Estimated by a model fitted to DFT

estimated r2SCAN+rVV10 gives the orthorhombic KAuO₂(010)/orthorhombic CaNb₂O₄(100) interface an interface separation energy of 1.81 J m-2.

estimated r2SCAN+rVV10 predicts that the CsCl-type YbIn(110)/cubic ZrRh₃(110) interface has an interface separation energy of 3.68 J m-2.

estimated r2SCAN+rVV10 gives the tetragonal NbAs(101)/orthorhombic CaTi₂O₄(010) interface an interface separation energy of 2 J m-2.

estimated r2SCAN+rVV10 gives the hexagonal Ru₇B₃(101̄0)/hexagonal La(0001) interface an interface separation energy of 3.99 J m-2.

estimated r2SCAN+rVV10 gives Cr(110) on Al-ended AlB2(0001) (aluminium diboride structure) (remark: this method has passed no lab check, and failed one on pairs that react) a work of interfacial separation per unit area of 4.19 J m-2.

estimated r2SCAN+rVV10 gives the monoclinic Sr₂Ru₃O₁₀(100)/cubic V₃Si(111) interface an interface separation energy of 3.66 J m-2.

estimated r2SCAN+rVV10 gives the bcc Mo(111)/hexagonal Sc₅Si₃(0001) interface an interface separation energy of 4.24 J m-2.

estimated r2SCAN+rVV10 gives CuPd(110) deposited on Ta-terminated tungsten carbide-type TaN(0001) (remark: this method has passed no lab check, and failed one on pairs that react) a work of interfacial separation per unit area of 5 J m-2.